Compound; Symmetry; Method; Bare conduction-electron plasma energy E_p [eV]
hexagonal intermetallic Ru5Al; P-62m, No. 189; ML-DFT (r2SCAN); 4.7
orthorhombic Ag6PdGe (silver palladium germanide); Amm2, No. 38; ML-DFT (r2SCAN); 5.6